Estimates, from a fitted model

# ML-estimated band gap [electronvolts]; ML-estimated Debye temperature [K]; ML-estimated bulk modulus B [GPa]; ML-estimated static dielectric constant
CaBaCdAs2: 1.19, 249, 44.6, 18
Yb3AlO6: 4.53, 440, 165, 14
cubic Mg2Nb2O7 [Fd-3m, No. 227]: 3.94, 573, 158, 25
Lu2Se3: 2.41, 216, 55, 14
InHg7Cl5O6: 2.46, 153, 61, 14
monoclinic MnC1.95O0.05S2N2 [C2/m, No. 12]: 4.21, 248, 21.6, 6.5
monoclinic SrAg(BTe2)3 [Cc, No. 9]: 1.33, 172, 27.9, 12
monoclinic Cu2CaO2 [C2/c, No. 15]: 3.26, 322, 92, 13
Li2SnWO6: 3.79, 471, 118, 23
Cs2Se: 3.26, 114, 13.8, 7.3
CeCrTeO5: 2.59, 374, 86, 18
Fe2LiAgSe3.8S0.2: 0.81, 197, 39.1, 12
orthorhombic Mg3TaSe2O2 [Cmm2, No. 35]: 1.81, 336, 90, 13
orthorhombic P0.6Sb0.4 [Cmce, No. 64]: 0.09, 222, 31.0, 20
KCdP: 1.05, 259, 35.2, 13
YAgS2: 2.59, 244, 61, 14